ZnCoCrO₄ (space group C2/m)
functional: ML-r²SCAN+U
predicted band gap E_g: 1.85 eV

Mg5SeO4 (space group I4/mmm)
functional: ML-r²SCAN
electronic dielectric constant: 3.74